Formula; Method; Remark; Electron injection barrier [eV]
bcc Na (100)/tetragonal BaTe3 (001); ML-r2SCAN+rVV10 with HSE06 band edges; this method failed a lab check; 0.2
Fm-3m NbN(100) on P-3m1 TiS2(0001); ML-r2SCAN+rVV10 with HSE06 band edges; this method failed a lab check; 0.2
tetragonal TiAl3 (112)/rhombohedral Ca2AsI (10-14); ML-r2SCAN+rVV10 with HSE06 band edges; this method failed a lab check; 0.7
P-6m2 TaN(10-11) on P63/mmc MoSe2(0001); ML-r2SCAN+rVV10 with HSE06 band edges; this method failed a lab check; 0.5
hexagonal Hf (10-11)/chalcopyrite AgInTe2 (110); ML-r2SCAN+rVV10 with HSE06 band edges; this method failed a lab check; -0.1
bcc Na (110)/tetragonal AlInP2 (112) [zincblende (110)]; ML-r2SCAN+rVV10 with HSE06 band edges; this method failed a lab check; 0.9
tetragonal Nb5Se4 (100)/rhombohedral InGaZnO4 (11-20); ML-r2SCAN+rVV10 with HSE06 band edges; this method failed a lab check; 0.0
bcc Na (110)/tetragonal TmOI (001); ML-r2SCAN+rVV10 with HSE06 band edges; "this method failed a lab check; 4f levels left out"; 0.4
cubic Ca (111)/cubic CdTe (110); ML-r2SCAN+rVV10 with HSE06 band edges; this method failed a lab check; 0.0
fcc Ag (111)/cubic NaBr (100); ML-r2SCAN+rVV10 with HSE06 band edges; this method failed a lab check; 2.1
tetragonal TaO2 (110)/cubic FeSi (110), coincidence cell 3; ML-r2SCAN+rVV10 with HSE06 band edges; this method failed a lab check; 0.7
Im-3m Nb(110) on P-3m1 CaMg2Sb2(0001); ML-r2SCAN+rVV10 with HSE06 band edges; this method failed a lab check; 0.3
bcc V (100)/loellingite FeAs2 (101); ML-r2SCAN+rVV10 with HSE06 band edges; this method failed a lab check; 0.7
B2 YAg (110)/pyrochlore Ca2Ta2O7 (110); ML-r2SCAN+rVV10 with HSE06 band edges; this method failed a lab check; 0.6
Pm-3m LaPb3(110) on P212121 Ag2SiO3(010); ML-r2SCAN+rVV10 with HSE06 band edges; this method failed a lab check; 0.3
P63/mmc Sm(0001) on R32 Al7S10(01-12); ML-r2SCAN+rVV10 with HSE06 band edges; "this method failed a lab check; 4f levels left out"; 1.0